Neural-network predictions for materials that may not exist (not simulated directly).

ML-r²SCAN with HSE06 band edges run on C49-TiSi2 on N-terminated diamond(001) (remark: this method failed a lab check) finished: ΦBn = 3.2 eV
ML-r²SCAN+rVV10 run on glassy 53.9TeO2–33.7HfO2–12.4Al2O3 (mol%) (remark: a learned potential made the glass) finished: density ρ = 6.1 g cm⁻³
ML-TASK run on Cd2Si2AsP3 (space group No. 5) finished: predicted bandgap energy = 2.1 eV
ML-r²SCAN+rVV10 with HSE06 band edges run on TiS2/MoSi2N4 monolayer junction (remark: this method failed a lab check) finished: ΦBn = 1.9 eV